Estimates, from a fitted model

For each compound: ML-estimated phonon thermal conductivity [W/(m K)]; ML-estimated atomic volume [Å³]
Mg3Nb0.2Bi0.49Sb1.3Te0.01 = 0.87 25.1
Nb0.99Fe0.01CoP = 11.4 12.76
Tb3Au4O4 = 3.93 16.32
Sr0.94Fe4P0.1Sb11.98 = 1.70 22.6
Ca3Sb3In = 1.11 30.3
Nb0.86Co0.95Mg0.05Sb = 4.23 17.54
K10Hg4Ge4S17 = 0.57 26.6
ScSnAl = 6.3 20.6
Ba5Ga2Sb6 = 0.78 36.1
CaGe2Sb2 = 2.46 26.2
CaCd2Sb1.8As0.2 = 1.05 27.9
GaSiTe3 = 1.46 29.6
VMnP (#62) = 16.5 12.31
Li2ZnGeTe4 = 2.15 28.7
Ca2Mn3Cu9P7 = 2.16 14.54
VGaRu2 = 8.8 13.44